Calculated results with some random noise added

approximate DFT-HSE06 predicts that the C_O–Ba_Hf complex in monoclinic hafnia has a complex binding energy (energy released on pairing) for Fermi energy at the conduction band edge of -1.67 eV.